Estimates from a network trained on simulations for known or invented materials (not first-principles results)

compound, space group, case, method, migration barrier [eV]
Ba2GeO4, Pnma, "Ba vacancy hopping, ion charge: 2, path: the easiest", ML-HSE06 on a learned potential's paths, 1.33
Zr3N2, R-3m, "N vacancy hopping, path: the easiest", ML-r²SCAN on a learned potential's paths, 3.00
Zn2V2O7, P-1, "Zn vacancy hopping, ion charge: 2, path: the easiest", ML-r²SCAN on a learned potential's paths, 0.82
CeV4O12, I4_1/acd, "Ce vacancy hopping, ion charge: 2, path: the easiest", ML-HSE06 on a learned potential's paths, 2.54
Ag2SiSe3, Cmc2_1, "migration of the Ag interstitial, ion charge: 1, path: the easiest", ML-r²SCAN on a learned potential's paths, 0.05
Ag2CdSiS4, I-42m, "Ag vacancy hopping, ion charge: 1, path: the easiest", ML-r²SCAN on a learned potential's paths, 0.50
Ag3PSe4, P-43n, "migration of the Ag interstitial, ion charge: 1, path: the easiest", ML-r²SCAN on a learned potential's paths, 0.12
willemite-type Zn2GeO4, -, "Zn vacancy hopping, ion charge: 2, path: the easiest", ML-HSE06 on a learned potential's paths, 0.72
Ba3LaBi2O9, P-3m1, "O vacancy hopping, path: the easiest", ML-r²SCAN on a learned potential's paths, 0.72
InRuS3, Pnma, "migration of the In interstitial, ion charge: 3, path: the easiest", ML-r²SCAN+rVV10 on a learned potential's paths, 0.53
HfW3, Fm-3m, "W vacancy hopping, path: the easiest", ML-r²SCAN on a learned potential's paths, 2.57
Lu2O3, Ia-3, "Lu vacancy hopping, ion charge: 3, path: the easiest", ML-r²SCAN on a learned potential's paths, 2.50
MgScInS4, Imma, "Sc vacancy hopping, ion charge: 1, path: the easiest", ML-HSE06 on a learned potential's paths, 1.28
NiB4, Pnnm, "B vacancy hopping, path: the easiest", ML-r²SCAN on a learned potential's paths, 0.95
Re, P6/mmm, "Re migration by the vacancy mechanism, path: the easiest", ML-r²SCAN on a learned potential's paths, 1.37
K3CoO4, Fmm2, "K migration by the vacancy mechanism, charge: 2, path: the easiest", ML-r²SCAN on a learned potential's paths, 0.43
bcc Ca, -, "Ca vacancy hopping, path: the easiest", ML-r²SCAN on a learned potential's paths, 0.24
TbNi4As2, P4_2/mnm, "Ni vacancy hopping, path: the easiest", ML-r²SCAN on a learned potential's paths, 1.14
Ca3SiN3H, C2/c, "Si migration by the interstitial mechanism, charge: 2, path: the easiest", ML-HSE06 on a learned potential's paths, 0.96
ZnS, F-43m, "Zn vacancy hopping, ion charge: 2, path: the easiest", ML-HSE06 on a learned potential's paths, 1.24
HfNbNi2, P-1, "migration of the Nb interstitial, path: the easiest", ML-r²SCAN on a learned potential's paths, 0.59
Sc3VO6, R-3, "Sc vacancy hopping, ion charge: 2, path: the easiest", ML-HSE06 on a learned potential's paths, 1.84
SrPbTiSnS6, P2_1/m, "Sr vacancy hopping, ion charge: 1, path: the easiest", ML-r²SCAN on a learned potential's paths, 1.58
perovskite CaSnO3, -, "O vacancy hopping, ion charge: -2, path: the easiest", ML-r²SCAN on a learned potential's paths, 0.79